| Compound | Space group | Method | Cohesive energy [eV/atom] |
|---|---|---|---|
| C14H12ClPtN11 | P21 | ML-r2SCAN+rVV10 | 4.96 |
| Zr3Se2Pb2Si2 | P-3m1 | ML-r²SCAN | 4.94 |
| kesterite Ag2ZnSiS4 | - | ML-r2SCAN+rVV10 | 3.72 |
| Cs2Sr13Pd6Rh2 | I4/mmm, no. 139 | ML-r²SCAN | 3.01 |
| FZnBi6 | P6/mmm | ML-r²SCAN | 2.27 |
| BaMg3TlV2S8 | P1, no. 1 | ML-r2SCAN+rVV10 | 4.35 |
| La2Sc3In10Ir | P3m1 | ML-r²SCAN | 3.77 |
| Zr3RhAu3Si2 | P-62m, no. 189 | ML-r²SCAN | 5.44 |